Surrogate-model predictions

With ML-HSE06 hybrid DFT, we obtain for a silicon–niobium defect pair (Si_Be–Nb_Be) in alpha-beryllium oxide a binding energy (positive if they attract) (Fermi level at the valence band's top) of -4.98 eV.

Calculations on a sulfur–fluorine defect pair (S_Ge–F_Ge) in diamond-cubic germanium with surrogate HSE06 hybrid DFT yield a binding energy (positive if they attract) (Fermi level at the conduction band's bottom) of 1.92 eV.

Calculations on Ga on C's site next to Sn on C's site in C [Fd-3m] with ML-predicted HSE06 hybrid DFT (remark: shallow levels aren't counted) yield a transition level above valence band (+1/0) of 3.11 eV.

With ML-HSE06 hybrid DFT, we obtain for an oxygen–nitrogen defect pair (O_i–N_S) in 2H-tungsten disulfide a binding energy (positive if they attract) (N_S(-1) + O_i(0) → N_S–O_i(-1)) of 0.66 eV.

With estimated HSE06 hybrid DFT, we obtain for a magnesium–lanthanum defect pair (Mg_Zn–La_Ga) in monoclinic IGZO [P2/m] (compositionally ordered alloy) a binding energy (positive if they attract) (La_Ga(+2) + Mg_Zn(0) → La_Ga–Mg_Zn(+2)) of 0.04 eV.

With ML-HSE06 hybrid DFT, we obtain for a nickel–antimony defect pair (Ni_i–Sb_Ga) in ZB gallium arsenide (remark: shallow levels aren't counted) a transition level above valence band (+1/0) of 1.31 eV.

With surrogate HSE06 hybrid DFT, we obtain for a carbon–zinc defect pair (C_i–Zn_Zr) in monoclinic zirconia a binding energy (positive if they attract) (between neutral defects) of 5.69 eV.

Calculations on fluorine-vacancy-assisted migration of fluorine-site arsenic in fluorite-type calcium fluoride (singly negative) with ML-estimated r2SCAN meta-GGA yield a migration barrier of 2.04 eV.

Calculations on cadmium-vacancy-assisted migration of cadmium-site scandium in zinc-blende cadmium telluride (singly negative) with ML-estimated r2SCAN meta-GGA yield a migration barrier of 1.19 eV.

With ML-estimated HSE06 hybrid DFT, we obtain for a chromium–rhenium defect pair (Cr_i–Re_Hf) in monoclinic hafnium oxide a binding energy (positive if they attract) (Re_Hf(0) + Cr_i(0) → Re_Hf–Cr_i(0)) of 0.89 eV.

Calculations on a zirconium–fluorine defect pair (Zr_Ga–F_O) in monoclinic gallium oxide with ML-HSE06 hybrid DFT yield a binding energy (positive if they attract) (F_O(+1) + Zr_Ga(+1) → F_O–Zr_Ga(+2)) of -0.62 eV.

Calculations on a hafnium–calcium defect pair (Hf_Zn–Ca_Zn) in zinc-blende ZnSe [F-43m] with ML-estimated HSE06 hybrid DFT (remark: shallow levels aren't counted) yield a transition level above valence band (+1/0) of 2.13 eV.